# Estimates from a network trained on simulations for real and hypothetical materials

formula  functional  remark  Young's modulus [GPa]
non-crystalline Sr–Hf–Si–O (37.6 at.% Sr, 6.9 at.% Hf, 1.4 at.% Si and 54.1 at.% O)  ML-r²SCAN+rVV10  a learned potential made the glass  60